Bi(0001)/CaTiO3(100)
functional: ML-r²SCAN+rVV10 with HSE06 band edges
n-type SBH: 0.49 eV

K(110)/LiTaO3(11−20)
functional: ML-r²SCAN+rVV10 with HSE06 band edges
n-type SBH: 0.32 eV